Surrogate-model predictions

{"compound": "wurtzite AlN", "system": "B_Al substitutional defect with the Li interstitial as its nearest neighbour", "method": "ML-predicted HSE06", "remark": "shallow levels aren't counted", "transition level above valence band (+1/-1) [eV]": 5.2}
{"compound": "monoclinic HfO2", "system": "silver replacing a hafnium atom next to yttrium in place of one hafnium atom", "method": "ML-HSE06", "energy gain upon Ag_Hf(-1) + Y_Hf(-1) → Ag_Hf–Y_Hf(-2) [eV]": 0.17}
{"compound": "HfZrO4", "space_group": "Pc", "system": "single Lu atom replacing Hf immediately neighbouring the Y_Hf substitutional defect, an ordered alloy", "method": "surrogate HSE06", "remark": "shallow levels aren't counted", "energy of the +1/0 transition above the valence band top [eV]": 0.53}
{"compound": "ceria (CeO2)", "space_group": "Fm-3m", "system": "nearest-neighbor pair of a V_O vacancy and Ti in place of one Ce atom", "method": "surrogate HSE06", "pair binding energy (Ti_Ce(+1) + v_O(+2) → Ti_Ce–v_O(+3)) [eV]": 0.5}
{"compound": "diamond cubic Si", "system": "one F atom in place of a host Si atom immediately neighbouring interstitial C", "method": "estimated HSE06", "neutral complex dissociation energy [eV]": 3.22}
{"compound": "GeO2", "space_group": "P42/mnm", "system": "migration of interstitial gallium, rutile, charge +1", "method": "estimated HSE06", "rate-limiting migration barrier [eV]": 0.48}
{"compound": "θ-Al2O3", "system": "Mg on Al's site next to Y on Al's site", "method": "ML-HSE06", "remark": "shallow levels aren't counted", "E_C − ε(0/-1) [eV]": 5.68}
{"compound": "wurtzite ZnO", "space_group": "P63mc", "system": "N substituting for O directly beside Sc occupying one Zn site", "method": "ML-estimated HSE06", "binding energy for E_F pinned at the valence band's top [eV]": -1.41}
{"compound": "SiC", "system": "interstitially diffusing Sr [+2], 4H", "method": "ML-predicted r2SCAN", "kinetic barrier to long-range diffusion [eV]": 2.38}
{"compound": "zinc-blende GaAs", "system": "C interstitial beside a Sb atom occupying a Ga site", "method": "ML-predicted HSE06", "remark": "shallow levels aren't counted", "E(+1/0) − E_VBM [eV]": 1.05}
{"compound": "zinc-blende GaP", "system": "nearest-neighbor pair of a Nb_Ga substitution and a Ca_Ga substitution", "method": "surrogate HSE06", "binding energy (positive if they attract) (Ca_Ga(-1) + Nb_Ga(+2) → Ca_Ga–Nb_Ga(+1)) [eV]": 0.78}
{"compound": "beta-Si3N4", "space_group": "P63/m", "system": "Li interstitial as a nearest neighbour of the Ti_Si substitutional defect", "method": "surrogate HSE06", "energy lowering upon pairing, Ti_Si(-1) + Li_i(+1) → Ti_Si–Li_i(0) [eV]": 1}